Estimates, from a fitted model

Columns: ML-estimated energy gap [eV]; ML-estimated characteristic Debye temperature [kelvin]
Ga0.64Cu0.68Si0.0175Ge0.3325S2, 2.31 324
Cu2ZnSn0.6Si0.4S4, 1.89 324
Li3N0.97Ni0.03, 2.10 658
Dy0.9Eu0.1ClO, 4.70 303
Y0.02Cr0.98FeBi2O6, 2.04 338
TmAl3La4O12, 6.04 502
Ba2As1.8Bi0.2Se5, 1.37 188
Li0.5Zn0.5Sn1.5Ga0.5N3, 1.92 466